Zr$_{3}$WN$_{6}$ (P1); ML-DFT (r2SCAN); density 7.0 g/cm³
SrAg$_{3}$SnBi$_{10}$ (Pmm2); ML-r2SCAN+rVV10; density 10 g/cm³
Se$_{3}$Ni$_{2}$In$_{3}$ (P$\bar{6}$2m); ML-DFT (r2SCAN); density 6.8 g/cm³
Hf$_{6}$N (P$\bar{3}$1m); ML-r2SCAN+rVV10; density 13 g/cm³